Task: estimate the ML-r2SCAN+rVV10 result for Sr2Sc2Si2As (I4/mmm).
Answer: C13 21 GPa

Task: estimate the ML-DFT-r2SCAN result for the Os-In compound Os3In (Pmmn).
Answer: C13 175 GPa

Task: estimate the ML-DFT-r2SCAN result for the Ca-Mo-Hg compound CaMoHg (Imma).
Answer: C13 59 GPa

Task: estimate the ML-r2SCAN+U result for ScAlAs2O8 (Pnma).
Answer: C13 84 GPa

Task: estimate the ML-DFT-r2SCAN result for In5Si16Sn15Au4 (Pmmm).
Answer: C13 45 GPa

Task: estimate the ML-DFT-r2SCAN result for Mg4SnN4 (P-1).
Answer: C13 67 GPa

Task: estimate the ML-DFT-r2SCAN result for SrCu6GeAl3 (P-6m2).
Answer: C13 66 GPa

Q: What does ML-DFT-r2SCAN give for the La-Ag-Pd-Rh compound La4AgPdRh4 (Pmn2_1)?
A: The C13 is 73 GPa.

Task: estimate the ML-DFT-r2SCAN result for the scandium bromide ScBr3 (P6/mmm).
Answer: C13 3 GPa

Q: What does ML-DFT-r2SCAN give for the calcium palladium selenide Ca4PdSe6 (R-3c)?
A: The C13 is 31 GPa.

Q: What does ML-DFT-r2SCAN give for the Ga-Al compound Ga2Al7 (R-3m)?
A: The C13 is 65 GPa.

Task: estimate the ML-DFT-r2SCAN result for the Au-Ir-In compound Au2Ir3In2 (R-3m).
Answer: C13 126 GPa

Task: estimate the ML-r2SCAN+U result for Ra2Mn3(SeO3)6 (P21/c).
Answer: C13 29 GPa

Q: What does ML-DFT-r2SCAN give for La3Tb2GdP6Rh6 (Imm2)?
A: The C13 is 94 GPa.

Task: estimate the ML-DFT-r2SCAN result for the Zr-Ir-Zn compound ZrIrZn (Pnma).
Answer: C13 133 GPa

Q: What does ML-r2SCAN+rVV10 give for Mg3TeSe2 (Cc)?
A: The C13 is 33 GPa.